| compound | space group | case | theory | remark | result |
|---|---|---|---|---|---|
| YBO3 | R-3c | - | ML-r2SCAN, quasi-harmonic to first order | - | mean linear thermal expansion at 300 K by r2SCAN 3 10⁻⁶/K |
| rhombohedral K$_3$Ag$_3$P$_2$ | R-3m, No. 166 | - | ML-r2SCAN | - | electronic permittivity by r2SCAN 7.1 |
| amorphous As84Y16 oxide | - | - | ML-HSE06 | a learned potential made the glass | estimated gap with tail states 4.5 eV |
| YSO3 | Pnma | (010) surface, from the bulk band edges | ML-HSE06 | - | ionization energy 6.5 eV |
| monoclinic NiRuIrGe(20-1) surface | P2$_1$/m, No. 11 | - | ML-r2SCAN | - | work function 4.9 eV |
| cubic AgMgAl$_7$P$_8$ | F-43m, No. 216 | - | ML-r2SCANh | - | estimated band gap 2.1 eV |
| orthorhombic Ga$_5$TcO$_4$Cl$_2$ | Amm2, No. 38 | - | ML-r2SCAN | - | electron effective mass 0.7 electron masses |
| tetragonal TiNi$_{15}$Si$_4$ | P4/mmm, No. 123 | - | ML-PBEsol | - | estimated band gap 0.0 eV |
| tetragonal Mn$_3$NiIr$_{12}$(110) surface | P4/mmm, No. 123 | - | ML-r2SCAN | - | work function 4.8 eV |
| hexagonal TaSnF | P-6m2, No. 187 | - | ML-HSE06 | - | estimated band gap 0.0 eV |
| triclinic Ba$_2$Sr$_5$Fe$_4$S$_2$N$_6$ | P-1, No. 2 | - | ML-r2SCAN | without LO-TO splitting | highest zone-center phonon 650 cm⁻¹ |
| Pb(001) in contact with Y$_2$Si$_2$O$_7$(110) (thortveitite type) | - | - | ML-r2SCAN+rVV10 with HSE06 band edges | - | electron barrier 2.6 eV |
| trigonal BaMnGaSn$_2$ | P-31m, No. 162 | - | ML-r2SCAN | - | formation energy -0.4 eV per atom |
| orthorhombic MgBeS$_2$ | Pna2$_1$, No. 33 | neutral S vacancy, under sulfur-rich conditions | ML-r2SCAN | - | formation energy 4.8 eV |
| cubic Nb$_3$Pt(110) on c-BN(100) | - | - | ML-r2SCAN+rVV10 with HSE06 band edges | this method failed a lab check | electron barrier 3.0 eV |
| tetragonal Cs$_2$SrP$_4$O$_{12}$ | I-4, No. 82 | Pr substitutional on Sr | ML-HSE06 | further charges may be stable; 4f levels left out | transition level above valence band (+1/0) 6.6 eV |
| orthorhombic MoO$_3$ (molybdic anhydride) | Pna2$_1$, No. 33 | F substitutional on O | ML-HSE06 | further charges may be stable | transition level above valence band (+1/0) 2.8 eV |
| cubic NaCl(100) on a tetragonal PbTiO$_3$(100) substrate | - | - | ML-r2SCAN+rVV10 with HSE06 band edges | - | valence offset (film less substrate) -1.2 eV |
| fcc Ag(111) with a rhombohedral Al$_4$C$_3$(0001) overlayer | - | - | ML-r2SCAN+rVV10 | this method failed a lab check | work of separation 1.2 J/m² |
| trigonal SiO$_2$(10-10) with a rhombohedral KSmS$_2$(10-14) overlayer | - | - | ML-r2SCAN+rVV10 | this method failed a lab check | work of separation 1.3 J/m² |
| interface of Al$_{0.25}$Ga$_{0.75}$As$_{0.75}$P$_{0.25}$ with Zn$_{0.6875}$Cd$_{0.3125}$S$_{0.8125}$Se$_{0.1875}$, coherently strained to (001)-oriented Al$_{0.125}$Ga$_{0.875}$As | - | - | ML-HSE06 + SOC | this method failed a lab check | hole barrier from the first layer into the second 1.1 eV |
| monoclinic Ti$_6$Hf$_2$O | C2/m, No. 12 | - | ML-r2SCAN | - | bulk modulus 128 GPa |
| orthorhombic Ca$_4$GaSi$_3$ | Pmm2, No. 25 | - | ML-r2SCAN | - | plasma frequency 2.5 eV |
| Pm-3m ZrRh3(110) on P-4m2 InGaAs2(100) [zincblende (110)] | - | - | ML-r2SCAN+rVV10 with HSE06 band edges | this method failed a lab check | electron barrier 0.1 eV |